Machine-learning estimates, not calculations

We ran surrogate r²SCAN+rVV10 on Ru(0001) on Al-ended Ti2AlC(0001) (211 MAX structure) (remark: this method has passed no lab check, and failed one on pairs that react) and found that its work of separation is 4.56 J/m². We ran surrogate r²SCAN+rVV10 on cubic CuS₂ (100)/cubic RbF (100) (remark: this method failed a lab check: work of separation) and found that its work of separation is 0.31 J/m². We ran surrogate r²SCAN+rVV10 on cubic GeTe (110)/orthorhombic CaB₂O₄ (001) and found that its work of separation is 0.35 J/m². When Y (0001) in contact with PbO (001) is calculated with surrogate r²SCAN+rVV10 (remark: this method failed a lab check: a work of adhesion's change between two substrates), the work of separation is 0.73 J/m².